Surrogate-model predictions

| Crystal | Symmetry | System | Method | Remark | Result |
|---|---|---|---|---|---|
| hafnium dioxide | Pca2_1 | complex formed by a W-for-Hf substitution and a Hf-site vacancy | ML-estimated HSE06 | shallow levels aren't counted | transition level above valence band (0/-2) 1.54 eV |
| hexagonal lanthanum(III) oxide | P-3m1 | complex formed by a S-for-O substitution and interstitial Cr | ML-predicted HSE06 | shallow levels aren't counted | transition level above valence band (+8/+6) 0.75 eV |
| sinoite (disilicon dinitride oxide) | - | complex formed by a Mg-for-Si substitution and a Si-site vacancy | ML-predicted HSE06 | shallow levels aren't counted | transition level above valence band (-1/-2) 3.03 eV |
| gallium(III) phosphide | - | complex formed by a Ga-site vacancy and interstitial Ni | ML-predicted HSE06 | shallow levels aren't counted | transition level above valence band (0/-1) 0.34 eV |
| wurtzite GaN | P63mc | Sn on Ga's site next to interstitial Cr | ML-predicted HSE06 | shallow levels aren't counted | transition level above valence band (+3/+2) 1.1 eV |
| hafnon (hafnium orthosilicate) | - | complex formed by a Ba-for-Hf substitution and a Ni-for-Si substitution | surrogate HSE06 | shallow levels aren't counted | transition level above valence band (-2/-3) 3 eV |
| low quartz (silicon dioxide) | - | complex formed by a Si-site vacancy and interstitial K | ML-predicted HSE06 | shallow levels aren't counted | transition level above valence band (0/-1) 3.03 eV |
| anatase titania | I4_1/amd | complex formed by an As-for-O substitution and interstitial Na | estimated HSE06 | shallow levels aren't counted | transition level above valence band (+2/0) 2.39 eV |
| gallium antimonide | - | complex formed by a Cd-for-Ga substitution and a Mg-for-Ga substitution | surrogate HSE06 | shallow levels aren't counted | transition level above valence band (-1/-2) 0.2 eV |
| α-aluminium oxide | - | complex formed by a Fe-for-Al substitution and a Mn-for-Al substitution | ML-estimated HSE06 | shallow levels aren't counted | transition level above valence band (-1/-2) 4.88 eV |
| cubic scandium(III) oxide | - | complex formed by a Sn-for-Sc substitution and a Sn-for-Sc substitution | ML-predicted HSE06 | shallow levels aren't counted | transition level above valence band (0/-2) 4.57 eV |
| CuAu-I ordered In0.5Ga0.5As | P-4m2 | complex formed by a Ca-for-Ga substitution and a Nb-for-Ga substitution, modeled as an ordered alloy | ML-HSE06 | shallow levels aren't counted | transition level above valence band (+1/-1) 0.61 eV |
| rutile GeO2 | P42/mnm | Na on Ge's site next to interstitial Cr | ML-predicted HSE06 | shallow levels aren't counted | transition level above valence band (0/-1) 2.03 eV |
| tetragonal strontium titanium oxide | - | complex formed by a P-for-Sr substitution and the Ti self-interstitial | estimated HSE06 | shallow levels aren't counted | transition level above valence band (+1/0) 3.32 eV |
| zircon (ZrSiO4) | - | complex formed by a Nb-for-Si substitution and interstitial Co | ML-estimated HSE06 | shallow levels aren't counted | transition level above valence band (0/-1) 5.62 eV |
| 4H-silicon carbide | - | complex formed by an As-for-C substitution and a Si-site vacancy | ML-predicted HSE06 | shallow levels aren't counted | transition level above valence band (+1/0) 0.45 eV |
| monoclinic zirconium oxide | P2_1/c | complex formed by a Na-for-Zr substitution and a S-for-O substitution | surrogate HSE06 | shallow levels aren't counted | transition level above valence band (+1/-1) 2.28 eV |
| silicon | - | complex formed by a Se substitutional and interstitial Li | estimated HSE06 | shallow levels aren't counted | transition level above valence band (+2/+1) 0.18 eV |
| zinc-blende boron nitride | - | complex formed by a Cl-for-N substitution and interstitial Li | ML-estimated HSE06 | shallow levels aren't counted | transition level above valence band (+3/+1) 3.22 eV |
| bixbyite In2O3 | Ia-3 | Ge on In's site next to S on O's site | surrogate HSE06 | shallow levels aren't counted | transition level above valence band (+3/+1) 1.32 eV |